Thanks — so KMgC3N3O3 has an ML-estimated volume per atom of 14.69 Å³, right?
The tabulated ML-estimated volume per atom of MgC2S2(OCl)6 is 20.2 Å³.